Neural-network predictions for possibly hypothetical materials (not calculations):

Al0.4375In0.5625P/Ge0.875Si0.125, coherently strained to (110)-oriented GaAs; ML-HSE06 + SOC (remark: this method failed a lab check); CBO (Si0.125Ge0.875 − In0.5625Al0.4375P) -0.16 eV
Ge0.1875Si0.8125/Ge0.96875Si0.03125, coherently strained to (110)-oriented Si0.84375Ge0.15625; ML-HSE06 + SOC (remark: this method failed a lab check); CBO (Si0.03125Ge0.96875 − Si0.8125Ge0.1875) 0.17 eV
In0.625Al0.375As0.25P0.75/In0.75Al0.25As0.375P0.625, coherently strained to (001)-oriented In0.875Al0.125As; ML-HSE06 + SOC (remark: this method failed a lab check); CBO (In0.75Al0.25As0.375P0.625 − In0.625Al0.375As0.25P0.75) -0.19 eV
ZnTe0.9375S0.0625/Ga0.875Al0.125Sb, coherently strained to (001)-oriented InP; ML-HSE06 + SOC (remark: this method failed a lab check); CBO (Al0.125Ga0.875Sb − ZnS0.0625Te0.9375) -0.40 eV
AlSb0.1875P0.8125/Ga0.6875Al0.3125As, coherently strained to (001)-oriented GaAs; ML-HSE06 + SOC (remark: this method failed a lab check); CBO (Al0.3125Ga0.6875As − AlP0.8125Sb0.1875) 0.46 eV
Ge0.8125Si0.1875/Ga0.625In0.375P, coherently strained to (001)-oriented GaAs; ML-HSE06 + SOC (remark: this method failed a lab check); CBO (In0.375Ga0.625P − Si0.1875Ge0.8125) 0.20 eV
In0.3125Ga0.6875As/AlAs0.3125P0.6875 on GaAs(110); ML-HSE06 + SOC (remark: this method failed a lab check); CBO (AlAs0.3125P0.6875 − In0.3125Ga0.6875As) 0.14 eV
Ge/Zn0.875Hg0.125Se, coherently strained to (001)-oriented In0.36Ga0.64As; ML-HSE06 + SOC (remark: this method failed a lab check); CBO (Hg0.125Zn0.875Se − Ge) 0.10 eV
MgSe0.5S0.5/In0.25Ga0.75As0.75Sb0.25, coherently strained to (110)-oriented Ge; ML-HSE06 + SOC (remark: this method failed a lab check); CBO (In0.25Ga0.75As0.75Sb0.25 − MgS0.5Se0.5) -0.58 eV
Ga0.5625In0.4375As/Al0.6875In0.3125As, coherently strained to (001)-oriented GaSb; ML-HSE06 + SOC (remark: this method failed a lab check); CBO (In0.3125Al0.6875As − In0.4375Ga0.5625As) 0.78 eV
CdSe0.4375S0.5625/Ga0.5625In0.4375As, coherently strained to (001)-oriented InP; ML-HSE06 + SOC (remark: this method failed a lab check); CBO (In0.4375Ga0.5625As − CdS0.5625Se0.4375) -0.01 eV
GaP0.4375As0.5625/Ga0.6875Al0.3125P, coherently strained to (001)-oriented AlAs0.1875P0.8125; ML-HSE06 + SOC (remark: this method failed a lab check); CBO (Al0.3125Ga0.6875P − GaAs0.5625P0.4375) -0.30 eV
In0.5Ga0.5As0.9375P0.0625/Zn0.8125Cd0.0625Mg0.125Se, coherently strained to (001)-oriented Zn0.75Cd0.25Se; ML-HSE06 + SOC (remark: this method failed a lab check); CBO (Zn0.8125Cd0.0625Mg0.125Se − In0.5Ga0.5As0.9375P0.0625) 0.47 eV
Ga0.6875In0.3125As/In0.1875Al0.8125As0.9375P0.0625, coherently strained to (001)-oriented InP; ML-HSE06 + SOC (remark: this method failed a lab check); CBO (In0.1875Al0.8125As0.9375P0.0625 − In0.3125Ga0.6875As) 0.71 eV
CdS/Al0.5625Ga0.4375As0.3125Sb0.6875 on InP(110); ML-HSE06 + SOC (remark: this method failed a lab check); CBO (Al0.5625Ga0.4375As0.3125Sb0.6875 − CdS) 0.95 eV
Ge0.96875Sn0.03125/GaAs on Si0.5Ge0.5(110); ML-HSE06 + SOC (remark: this method failed a lab check); CBO (GaAs − Ge0.96875Sn0.03125) 0.17 eV